Calculated results with some random noise added

{"compound": "ZrHfO4", "space_group": "Pc, #7", "system": "La–La defect pair (La_Zr–La_Hf), an ordered alloy", "method": "approximate HSE06", "remark": "the host may rearrange around La_Hf–La_Zr(+2); the host may rearrange around La_Hf–La_Zr(+1)", "double donor level (2+/+) above Ev [eV]": 0.47}